Estimates, from a fitted model

For each compound: ML-estimated polycrystalline bulk modulus [gigapascals]; ML-estimated volume per atom [Å³]
Cu2Hg3P10: 71, 19.57
Gd$_9$HoGa$_3$AgS$_{20}$: 73, 21.6
Se$_{0.3}$O$_{0.7}$: 22.1, 15.54
Sb0.96Bi0.04: 40.2, 30.7
WMo₈In₃Er: 184, 17.47
O3P11: 19.5, 19.87
AgBi$_2$SbO$_6$ (Cc, No. 9): 87, 14.43
CdBrF: 40.4, 20.4
In$_2$Mo$_3$O: 151, 16.30
TiIr$_2$: 272, 14.78
K$_3$DyCl$_6$ (P2$_1$/c, No. 14): 17.2, 30.6
Na$_2$AlC: 39.8, 19.00
Y$_3$B$_5$O$_{12}$: 188, 9.86
Ga$_{0.027}$In$_{0.5121}$Nb$_3$Te$_4$: 74, 24.8
V2.2Ta0.8O5: 189, 10.56
SrCeSi$_3$Rh: 81, 21.2